These calculated values have been blurred a little, so none is exact

We ran approximate HSE on a N–Al defect pair (N_Si–Al_Si) in diamond cubic Si (No. 227) and found that its E_bind for Al_Si′ + N_Si^× -> (Al_Si–N_Si)′ (positive = bound) is 1.1 eV.

When a Li–B defect pair (Li_Ga–B_Ga) in wurtzite GaN (No. 186) is calculated with approximate HSE (remark: the host may rearrange around B_Ga–Li_Ga(+2)), the E_bind for B_Ga^• + Li_Ga^• -> (B_Ga–Li_Ga)^•• (positive = bound) is 1.05 eV.

We ran approximate HSE on an Y–Nb defect pair (Y_Zr–Nb_Zr) in monoclinic ZrO2 (No. 14) and found that its E_bind for Nb_Zr^• + Y_Zr^× -> (Nb_Zr–Y_Zr)^• (positive = bound) is 0.35 eV.

When a P–Cl defect pair (P_Te–Cl_Te) in ZnTe (No. 216) is calculated with approximate HSE, the E_bind for neutral defects (positive = bound) is 2.94 eV.

When F on O's site next to F on O's site in θ-Al2O3 (C2/m) is calculated with approximate HSE, the E_bind for F_O′ + F_O^× -> (F_O–F_O)′ (positive = bound) is 1.51 eV.

When a Si–N defect pair (Si_In–N_O) in bixbyite In2O3 is calculated with approximate HSE (remark: N_O–Si_In(+5) has rearranged away from the named sites; N_O–Si_In(+5) may not be converged; the host may rearrange around N_O–Si_In(+5)), the E_bind for N_O^•••• + Si_In^• -> (N_O–Si_In)^••••• (positive = bound) is 0.22 eV.

We ran approximate HSE on a Si–N defect pair (Si_Ga–N_O) in InGaZnO4 (No. 10) (ordered alloy) and found that its E_bind for neutral defects (positive = bound) is 1.76 eV.

We ran approximate HSE on Ba on Hf's site next to Lu on Hf's site in monoclinic HfO2 (P21/c) (remark: the host may rearrange around Ba_Hf–Lu_Hf(0); the host may rearrange around Ba_Hf(0)) and found that its E_bind for neutral defects (positive = bound) is 0.26 eV.

When a N–Ca defect pair (N_O–Ca_Ga) in monoclinic Ga2O3 is calculated with approximate HSE, the E_bind for Ca_Ga′ + N_O^× -> (Ca_Ga–N_O)′ (positive = bound) is -0.55 eV.